Estimates for ideal, clean interfaces

surrogate r2SCAN+rVV10 predicts that R-3c aluminum fluoride (10-14) with a P6222 niobium digermanide (10-10) overlayer (remark: this method failed a lab check: work of separation) has an interfacial work of separation of 1.06 J/m². surrogate r2SCAN+rVV10 predicts that P213 PtAl(111) on Fm-3m Th(100) has an interfacial work of separation of 3.96 J/m². surrogate r2SCAN+rVV10 predicts that R-3m Sb2Te2Se(0001) with a P6/mmm magnesium diboride (10-10) overlayer (remark: this method failed a lab check: work of separation) has an interfacial work of separation of 0.88 J/m². surrogate r2SCAN+rVV10 predicts that F-43m zinc sulfide (100) with a Pm-3m LuMg(100) overlayer (remark: this method failed a lab check: work of separation) has an interfacial work of separation of 3.33 J/m². surrogate r2SCAN+rVV10 predicts that C2/c gadolinium niobate (110) with a P-3m1 praseodymium oxysulfide (01-11) overlayer has an interfacial work of separation of 1.15 J/m². surrogate r2SCAN+rVV10 gives Pm-3m iron rhodium (100) with a Fm-3m PtIn2(111) overlayer an interfacial work of separation of 2.61 J/m². surrogate r2SCAN+rVV10 gives Fd-3m Bi2Ru2O7(100) on P4/mmm TlAlF4(001) (remark: this method failed a lab check: work of separation) an interfacial work of separation of 0.9 J/m². surrogate r2SCAN+rVV10 gives Pm-3n Nb3Sn(111) on Fm-3m ZrO2(111) (remark: this method failed a lab check: work of separation) an interfacial work of separation of 1.68 J/m².